Estimates for ideal, clean interfaces

At the ML-predicted r2SCAN+rVV10 level, triiron aluminide (110) on a SrP(10-10) substrate (remark: this method failed a lab check: work of separation) shows a work of separation per unit area of 2.04 J/m2.